These calculated values have been blurred a little, so none is exact

| formula | space group | system | theory | remark | result |
|---|---|---|---|---|---|
| diamond cubic Si | Fd-3m | Sn_Si-Cr_i pair | approximate HSE06 | - | binding energy for E_F pinned at the valence band's top 0.66 eV |
| hexagonal La2O3 | P-3m1 | Y at a La site beside N substituting for O | approximate HSE06 | the host may rearrange around N_O–Y_La(+4); N_O(+4) may not be converged | defect-pair binding energy for N_O(+4) + Y_La(0) → N_O–Y_La(+4) 0.31 eV |
| bixbyite Y2O3 | - | Al_Y substitution paired with F in place of one O atom | approximate HSE06 | - | binding energy for all-neutral constituents 0.97 eV |
| 3C-SiC | - | first-neighbour pair formed by the O-on-C substitution and the H_i defect | approximate HSE06 | - | binding energy (positive if they attract) (between neutral defects) 1.95 eV |
| wurtzite ZnO | - | fluorine atom occupying an oxygen site beside a copper atom occupying a zinc site | approximate HSE06 | - | binding energy with pair and constituents neutral 0.6 eV |
| GeO2 | - | interstitially diffusing Ag in the +2 charge state, rutile, unpaired electrons: 1 | approximate HSE06 | - | energy barrier for diffusion (excluding formation) (along [0 0 1]) 0.05 eV |
| InGaAs2 | - | Hf(i) [+2], ordered zinc-blende | approximate HSE06 | - | migration barrier (within the (0 0 1) plane) 0.63 eV |
| 2H-AlN | - | complex of Be at an Al site and Zr in place of one Al atom | approximate HSE06 | - | binding energy (positive if they attract) (Be_Al(-1) + Zr_Al(0) → Be_Al–Zr_Al(-1)) 0.58 eV |